This document contains no calculations or measurements, only machine-learned estimates of what each named method would give. Some random noise has been added.

For a system consisting of the Pd-on-B substitution immediately neighbouring the Pt-on-B substitution in BAs, the estimated HSE06 neutral complex binding energy is 0.8 eV.
The table lists the estimated r2SCAN relaxed interfacial work of separation for the Nb(110)/TiO2-ended BaTiO3(001) (cubic perovskite structure) junction incorporating Mg at 12.6 atoms per nm² (remark: not checked against measurements) as 1.5 J/m².
Based on estimated r2SCAN+rVV10, the film-substrate work of separation (including relaxation, with the impurity remaining on the surface where it is more stable) for Bi(0001) on LaB6(111) (calcium hexaboride structure) with an amount of H equivalent to 1 ML between them (remark: this method has passed no lab check, and failed one on pairs that react) is estimated at about 0.54 J/m2.
Within estimated HSE06, the pair dissociation energy (energy needed to split the neutral pair into isolated neutral defects) for Sc at an interstitial site and the Ti_i defect side by side in WS2 (P63/mmc) comes to about 0.5 eV.
The entry for amorphous Sc0.8Y0.2O1.5 on Si(001) with the Fe_i defect at the interface (remark: an idealized interface; a learned potential made the glass) records the estimated r2SCAN segregation energy (minimum dopant energy over interface sites minus its energy within the semiconductor) as -0.1 eV.
For Os(0001) in contact with Ni2Si(210) (Co2Si structure) across an interface containing a sheet density of 1.0e15 H atoms per cm² (remark: not checked against measurements), the estimated r2SCAN impurity-modified work of separation is 2.3 J/m2.
[estimated HSE06] The incremental binding energy (separate cluster and interstitial minus the combined complex, all neutral) for a vacancy with one Zn on neighbouring lattice sites in Si with the B interstitial attached is 6.2 eV.
